Predictions of a model fitted to DFT for materials that may not exist:

We ran ML-r²SCAN+rVV10 on monoclinic H₈C₅NO in Cm and found that its Debye-averaged speed of sound is 2.5 km s⁻¹.

We ran ML-DFT (r2SCAN) on monoclinic CdNi₂F₆ in C2/m and found that its minimal lattice thermal conductivity (k_min) is 1.0 W/(m K).

We ran ML-DFT (r2SCAN) on AuSn5B4 in R3c and found that its LSPR quality factor −ε′/ε″ (λ = 633 nm) is 0.2.

We ran ML-hybrid DFT (HSE06) on Ca vacancy in CaLi2SiTe4 in I222 (remark: further charges may be stable) and found that its E_CBM - E(1-/0) is 1.1 eV.

When Li2CuO2F in C2/m is calculated with ML-r²SCAN shifted to the HSE06 gap, the ideal PCE at 0.5 μm absorber thickness (direct transitions only) is 4 %.

When tetragonal ordered ZnTe₀.₂₅Se₀.₅S₀.₂₅ in I4̄2m is calculated with ML-DFT (r2SCAN), the maximum energy harvesting figure of merit is 0.0 GPa.

We ran ML-DFT (r2SCAN) on tetragonal Na₃Y₃Ga₄CoSn₂ in P4/mmm and found that its resistivity × MFP, worst axis is 75 ×10⁻¹⁶ Ω m².

When monoclinic Ca₂HfO₄ in C2/m is calculated with ML-r²SCAN + spin-orbit coupling, the r2SCAN+SOC band gap is 4.0 eV.

When Mo2CdGa in Fm-3m is calculated with ML-DFT (r2SCAN), the spectral reflectance R(λ) at 650 nm is 52 %.

When rhombohedral ordered YPd₂As₀.₅P₁.₅ in R3̄m is calculated with ML-DFT (r2SCAN), the interband contribution to ε2 at 5 eV is 7.4.

When tetragonal MgSnAs₂ in I4̄2d (at a temperature of 300 K) is calculated with ML-r²SCAN+rVV10, the CV is 1.4 MJ/(m³ K).

When Pd at the Rh position in cubic MgRh₂S₄ in Fd3̄m (optimal growth conditions for forming the defect) is calculated with ML-r²SCAN with HSE06 band edges (remark: further charges may be stable), the defect formation energy ΔHD,q (q = 0, EF = EV) is 0.7 eV.